formula & space group & functional & resistivity–mean free path product along the best axis [×10⁻¹⁶ Ω m²] \\
\hline
Sc$_{2}$Co$_{28}$Ge$_{7}$ & P1, #1 & ML-r²SCAN & 17.6 \\
ScRhAs & Pnma, #62 & ML-r²SCAN & 13.2 \\